Properties predicted by machine learning

ML-r²SCAN predicts that Ba2AgAu3Al4 (P-4m2) has an interband contribution to ε_2 at 0.5 eV of 71.

ML-r²SCAN predicts that RhPt3Sc4 (P3m1, trigonal) has an interband contribution to ε_2 at 0.5 eV of 70.